Predictions of a model fitted to DFT for materials that may not exist

When a substitutional K impurity at the Ba site (KBa) in PdBaTeO6 [#149] is calculated with ML-DD-RSH-CAM (remark: further charges may be stable), the transition level above valence band (0/-1) is 1.4 eV.
We ran ML-r2SCAN+rVV10 with HSE06 band edges on a substitutional N impurity at the Se site (NSe) in GeSe2 [#43] (remark: further charges may be stable) and found that its transition level above valence band (0/-1) is 0.8 eV.
When a substitutional Zr impurity at the Sc site (ZrSc) in ScYSe3 [#12] is calculated with ML-HSE06 hybrid DFT (remark: further charges may be stable), the transition level above valence band (0/-1) is 1.7 eV.
When a Zn-site vacancy (VZn) in InZnF3 [#221] is calculated with ML-DD-RSH-CAM (remark: further charges may be stable), the transition level above valence band (0/-1) is 1.1 eV.